| Formula | Symmetry | Theory | Volume-normalized absorption cross section of a small nanosphere in water (400–700 nm) [μm²/μm³] |
|---|---|---|---|
| Ca6Ni6Sr2Y3Zn10 | F-43m, No. 216 | ML-r2SCAN | 25 |